None of the values below was calculated or measured; each is a machine-learned estimate of what the named method would yield. Some random noise has been added.

The dopant segregation energy (positive if the dopant prefers the semiconductor interior to every interface site) obtained with ML-predicted r2SCAN for an interstitial Pd atom sitting between the Cu (fcc) film and the SiGe(110) surface (remark: an idealized interface) is -1.1 eV.
Turning to an interface between Ag (fcc) and Si(110) containing substitutional Sb (remark: an idealized interface), the ML-predicted r2SCAN interface segregation energy (referenced to the dopant inside the semiconductor, negative if the best interface site attracts it) amounts to about -1.3 eV.
The ML-predicted r2SCAN interface segregation energy (lowest-energy interface site minus semiconductor bulk site) for one F atom in an interstitial position at the interface of PdGe on Si(111) (remark: an idealized interface) is -1.0 eV.
At the ML-predicted r2SCAN level, the minimum segregation energy (interface minus semiconductor interior, at the most favourable site) for O at an interstitial site at the junction of amorphous ScTaO4 and SiGe(001) (remark: an idealized interface; a learned potential made the glass) is about -0.7 eV.
If you need the interface segregation energy for C at an interstitial site in the interfacial region of Pb (fcc)/Si(001) (remark: an idealized interface), ML-predicted r2SCAN gives about -1.63 eV.
For substitutional B on the Si site sitting between the SrSi (relaxed from COD 1538529) film and the Si(110) surface (remark: an idealized interface), the interface segregation energy at the ML-predicted r2SCAN level of theory is -0.37 eV.
In the ML-predicted r2SCAN description of B at an interstitial site at the interface that Si(111) forms with Sr (remark: an idealized interface), the solute segregation energy (energy with the dopant at its preferred interface site less that with it in the semiconductor) is -4.1 eV.
Note that the ML-predicted r2SCAN segregation energy per dopant atom for the amorphous HfO2/Si(001) heterointerface hosting In at a site normally held by Si (remark: an idealized interface; a learned potential made the glass) is about -0.08 eV.
The table lists the ML-predicted r2SCAN dopant segregation energy (best interface site relative to the semiconductor interior, negative if the interface is preferred) for a substitutional Be atom at the Ge(111) face beneath a layer of ZrSi2 (remark: an idealized interface) as -1.02 eV.
The energy of segregation (dopant at the optimal interface site minus dopant in the semiconductor) that ML-predicted r2SCAN assigns to interstitial Zr where MoAl5 meets Ge(111) (remark: an idealized interface) is -2.5 eV.
Our ML-predicted r2SCAN estimate of the segregation energy per dopant atom for the HfGa2/Ge(001) interface with interstitial Pt (remark: an idealized interface) is -3.1 eV.
The segregation energy (best interface site versus semiconductor bulk, negative values favour pile-up) that ML-predicted r2SCAN assigns to the Mo2C/Si(110) interface with the Sn-on-Si substitution (remark: an idealized interface) is -0.4 eV.
In this work, the segregation energy for Au at an interstitial site in the interfacial region of ZrGe/Ge(001) (remark: an idealized interface) at the ML-predicted r2SCAN level is -2.53 eV.
Based on ML-predicted r2SCAN, the dopant segregation energy for an interface between VSi2 and Ge(111) containing a substitutional Bi atom (remark: an idealized interface) is estimated at -0.91 eV.
Q: What is the ML-predicted r2SCAN dopant segregation energy (positive if the dopant prefers the semiconductor interior to every interface site) for one C atom in place of a host Si atom at the plane of contact between NiSi2 and SiGe(110) (remark: an idealized interface)? A: -0.31 eV.
What does ML-predicted r2SCAN give for the best-site segregation energy (interface minus semiconductor interior) of one Ru atom in an interstitial position at the junction of ZrSi2 and SiGe(001) (remark: an idealized interface)? about -3.33 eV.
